Surrogate-model predictions

Fm-3m Cu(110) on Cmcm BaPdS2(110) / ML-estimated r2SCAN+rVV10 (remark: this method failed a lab check: work of separation) / work of separation 1.18 J/m²
fluorite-type NiSi2 (110)/tetragonal CuInS2 (110) interface / ML-estimated r2SCAN+rVV10 (remark: this method failed a lab check: work of separation) / work of separation 1.31 J/m²
orthorhombic BaCl2 (100)/tetragonal ScVO4 (110) interface / ML-estimated r2SCAN+rVV10 / work of separation 0.66 J/m²
hexagonal ZnO (0001)A/rhombohedral ZrCl2 (0001) interface / ML-estimated r2SCAN+rVV10 / work of separation 0.47 J/m²
α-GaGeTe (0001)/orthorhombic LaCrO3 (110) interface / ML-estimated r2SCAN+rVV10 / work of separation 0.39 J/m²
tetragonal Mo5Si3 (101)/orthorhombic Ta5B6 (010) interface / ML-estimated r2SCAN+rVV10 / work of separation 5.48 J/m²
Pt3Sn(111) on SrF2(111) (fluorite structure) / ML-estimated r2SCAN+rVV10 (remark: this method failed a lab check: a work of adhesion's change between two substrates) / work of separation 0.46 J/m²
film of CuZn (110) on Ga2O3 (0001) (corundum type) / ML-estimated r2SCAN+rVV10 (remark: this method failed a lab check: a work of adhesion's change between two substrates) / work of separation 1.42 J/m²
cubic ThN (100)/4H SiC (11-20) interface / ML-estimated r2SCAN+rVV10 (remark: this method failed a lab check: work of separation) / work of separation 2.66 J/m²
hexagonal Ru (10-10)/trigonal MgI2 (0001) interface / ML-estimated r2SCAN+rVV10 (remark: this method failed a lab check: work of separation) / work of separation 0.54 J/m²
monoclinic ZrTe3 (001)/trigonal MgBe2N2 (0001) interface / ML-estimated r2SCAN+rVV10 (remark: this method failed a lab check: work of separation) / work of separation 0.33 J/m²
Pm-3m VTc(110) on Pmmn Cu3Ge(001) / ML-estimated r2SCAN+rVV10 / work of separation 3.58 J/m²
Fm-3m Ag(111) on R-3 CaPtF6(01-12) / ML-estimated r2SCAN+rVV10 (remark: this method failed a lab check: work of separation) / work of separation 0.76 J/m²
Au(111) on W2B(101) (CuAl2 structure) / ML-estimated r2SCAN+rVV10 (remark: this method has passed no lab check, and failed one on pairs that react) / work of separation 3.27 J/m²
film of CuPd (110) on scheelite-type PbWO4 (001) / ML-estimated r2SCAN+rVV10 (remark: this method failed a lab check: a work of adhesion's change between two substrates) / work of separation 0.9 J/m²
orthorhombic Fe3Al2Si4 (010)/cubic SrCl2 (110) interface / ML-estimated r2SCAN+rVV10 (remark: this method failed a lab check: work of separation) / work of separation 0.7 J/m²
P-AuBr (001)/cubic InP (100) interface / ML-estimated r2SCAN+rVV10 / work of separation 0.41 J/m²
cubic ZrO2 (111)/anti-Ruddlesden-Popper Ca4P2O (001) interface / ML-estimated r2SCAN+rVV10 / work of separation 0.84 J/m²
Pm-3m SrMg(110) on Pnma TiSi(110) / ML-estimated r2SCAN+rVV10 / work of separation 1.75 J/m²
fcc Cu (111)/hexagonal Na3Sb (10-10) interface / ML-estimated r2SCAN+rVV10 (remark: this method failed a lab check: work of separation) / work of separation 0.97 J/m²
orthorhombic InGaN2 (010) [wurtzite (10-10)]/orthorhombic Si2N2O (010) interface / ML-estimated r2SCAN+rVV10 / work of separation 1.78 J/m²
P63/mmc Ti2GaN(10-10) on I4/mcm V5Si3(110) / ML-estimated r2SCAN+rVV10 / work of separation 2.54 J/m²
tetragonal FePt (001)/hexagonal Zr5Ge3 (10-10) interface / ML-estimated r2SCAN+rVV10 / work of separation 4.54 J/m²
film of Sn (100) on GeO2 (0001) (quartz type) / ML-estimated r2SCAN+rVV10 (remark: this method failed a lab check: a work of adhesion's change between two substrates) / work of separation 0.34 J/m²